Rough figures, taken from calculations and perturbed at random

4H-SiC, Mg at a Si site paired with interstitial H; approximate HSE06; binding energy for Mg_Si(-1) + H_i(+1) → Mg_Si–H_i(0): 2.16 eV
diamond cubic Si, Sb-on-Si substitution as a nearest neighbour of the N-on-Si substitution; approximate HSE06; charge-neutral pair binding energy: 1.59 eV
zinc-blende AlAs [F-43m], Si_Al substitutional defect directly beside Si at a site normally held by Al; approximate HSE06; complex binding energy with E_F at the conduction band's bottom: 0.56 eV
HfZrO4 [Pc], 1NN complex of a single F atom replacing O with a single Ti atom replacing Hf, an ordered alloy; approximate HSE06; energy lowering upon pairing, F_O(+1) + Ti_Hf(-2) → F_O–Ti_Hf(-1): 0.56 eV